Surrogate-model predictions

Calculations on amorphous IGTO (In:Ga:Sn = 79:15:6) with ML-r²SCAN+rVV10 (remark: a learned potential made the glass) yield an E-modulus of 111 GPa.
With ML-r²SCAN+rVV10, we obtain for amorphous HfAlYON (28.2 at.% Hf, 9.7 at.% Al, 2.4 at.% Y, 29.8 at.% O and 29.8 at.% N) (remark: a learned potential made the glass) an E-modulus of 162 GPa.
Calculations on amorphous In-Se-As-Ge (20 at.% Se, 18 at.% As and 16 at.% Ge, balance In) with ML-r²SCAN+rVV10 (remark: a learned potential made the glass) yield an E-modulus of 45.2 GPa.
With ML-r²SCAN+rVV10, we obtain for amorphous aluminum zirconium hafnium oxide (Zr/(Al+Zr+Hf) = 0.23, Hf/(Al+Zr+Hf) = 0.2) (remark: a learned potential made the glass) an E-modulus of 150 GPa.
Calculations on amorphous W-Ni (28 at.% Ni, balance W) with ML-r²SCAN (remark: a learned potential made the glass; the modulus is about 15% above a fully relaxed glass's) yield an E-modulus of 207 GPa.
Calculations on amorphous Sn53Ge26Al21 oxide with ML-r²SCAN+rVV10 (remark: a learned potential made the glass) yield an E-modulus of 119 GPa.
With ML-r²SCAN, we obtain for amorphous Fe-B-Ta-W (31 at.% B, 17 at.% Ta and 6 at.% W, balance Fe) (remark: a learned potential made the glass; the modulus is about 15% above a fully relaxed glass's) an E-modulus of 211 GPa.
With ML-r²SCAN+rVV10, we obtain for amorphous aluminum silicon phosphorus oxide (Si/(Al+Si+P) = 0.36, P/(Al+Si+P) = 0.04) (remark: a learned potential made the glass) an E-modulus of 103 GPa.
With ML-r²SCAN+rVV10, we obtain for amorphous B-La-O (cation ratio B:La = 74:26) (remark: a learned potential made the glass) an E-modulus of 62 GPa.
Calculations on amorphous Co-B-W (19 at.% B and 15 at.% W, balance Co) with ML-r²SCAN (remark: a learned potential made the glass; the modulus is about 15% above a fully relaxed glass's) yield an E-modulus of 199 GPa.
Calculations on amorphous S-Te-Ca-Cr (33 at.% Te, 16 at.% Ca and 8 at.% Cr, balance S) with ML-r²SCAN+rVV10 (remark: a learned potential made the glass) yield an E-modulus of 26.4 GPa.
Calculations on amorphous Ni58Mg16Ba13Si13 oxide with ML-r²SCAN+rVV10 (remark: a learned potential made the glass) yield an E-modulus of 78 GPa.
Calculations on amorphous Te-Se-P (7 at.% Se and 6 at.% P, balance Te) with ML-r²SCAN+rVV10 (remark: a learned potential made the glass) yield an E-modulus of 18.9 GPa.
Calculations on amorphous B0.772N0.228:H (21 at.% H, 2.272 g/cc) with ML-r²SCAN+rVV10 (remark: a learned potential made the glass) yield an E-modulus of 276 GPa.
Calculations on amorphous Mo51Hf49 oxide with ML-r²SCAN+rVV10 (remark: a learned potential made the glass) yield an E-modulus of 73 GPa.
With ML-r²SCAN+rVV10, we obtain for amorphous IZO (Zn:In = 83:17) (remark: a learned potential made the glass) an E-modulus of 93 GPa.
With ML-r²SCAN+rVV10, we obtain for amorphous Ti-Ge-Zn-Sb (20 at.% Ge, 17 at.% Zn and 9 at.% Sb, balance Ti) (remark: a learned potential made the glass) an E-modulus of 111 GPa.
With ML-r²SCAN+rVV10, we obtain for amorphous Cu94P6 oxide (remark: a learned potential made the glass) an E-modulus of 71 GPa.
With ML-r²SCAN+rVV10, we obtain for amorphous magnesium indium germanium oxide (In/(Mg+In+Ge) = 0.27, Ge/(Mg+In+Ge) = 0.08) (remark: a learned potential made the glass) an E-modulus of 118 GPa.
Calculations on amorphous Al53Si47 oxynitride with 28% N with ML-r²SCAN+rVV10 (remark: a learned potential made the glass) yield an E-modulus of 151 GPa.
Calculations on amorphous niobium hafnium titanium oxide (Hf/(Nb+Hf+Ti) = 0.25, Ti/(Nb+Hf+Ti) = 0.21) with ML-r²SCAN+rVV10 (remark: a learned potential made the glass) yield an E-modulus of 94 GPa.
Calculations on amorphous Cu79H21 at 1.688 g/cm³ with ML-r²SCAN+rVV10 (remark: a learned potential made the glass) yield an E-modulus of 71 GPa.
Calculations on amorphous SiYBaBON (27.5 at.% Si, 6.2 at.% Y, 4.5 at.% Ba, 2.9 at.% B, 30.6 at.% O and 28.3 at.% N) with ML-r²SCAN+rVV10 (remark: a learned potential made the glass) yield an E-modulus of 107 GPa.
With ML-r²SCAN, we obtain for amorphous Si-Co-Ta (32 at.% Co and 11 at.% Ta, balance Si) (remark: a learned potential made the glass; the modulus is about 15% above a fully relaxed glass's) an E-modulus of 175 GPa.
With ML-r²SCAN+rVV10, we obtain for amorphous boron calcium zirconium oxide (Ca/(B+Ca+Zr) = 0.47, Zr/(B+Ca+Zr) = 0.05) (remark: a learned potential made the glass) an E-modulus of 68 GPa.
With ML-r²SCAN+rVV10, we obtain for amorphous strontium silicon titanium oxide (Si/(Sr+Si+Ti) = 0.28, Ti/(Sr+Si+Ti) = 0.12) (remark: a learned potential made the glass) an E-modulus of 62 GPa.
With ML-r²SCAN+rVV10, we obtain for amorphous indium tin tungsten zirconium oxide (Sn/(In+Sn+W+Zr) = 0.29, W/(In+Sn+W+Zr) = 0.26, Zr/(In+Sn+W+Zr) = 0.07) (remark: a learned potential made the glass) an E-modulus of 92 GPa.
Calculations on amorphous tellurium boron silicon oxide (B/(Te+B+Si) = 0.24, Si/(Te+B+Si) = 0.2) with ML-r²SCAN+rVV10 (remark: a learned potential made the glass) yield an E-modulus of 47.6 GPa.
Calculations on amorphous Sn54Se46 oxide with ML-r²SCAN+rVV10 (remark: a learned potential made the glass) yield an E-modulus of 65 GPa.
Calculations on amorphous As5Te85Sn10 with ML-r²SCAN+rVV10 (remark: a learned potential made the glass) yield an E-modulus of 20.9 GPa.
Calculations on amorphous Si64Al25Zr11 oxynitride with 52% N with ML-r²SCAN+rVV10 (remark: a learned potential made the glass) yield an E-modulus of 168 GPa.
With ML-r²SCAN+rVV10, we obtain for amorphous yttrium hafnium bismuth oxide (Hf/(Y+Hf+Bi) = 0.23, Bi/(Y+Hf+Bi) = 0.23) (remark: a learned potential made the glass) an E-modulus of 97 GPa.